Approximate values from a learned model for materials that may not exist:

[ML-r2SCAN] NbO8PaY2 (Cmmm): distance to the next valence band = 0.271 eV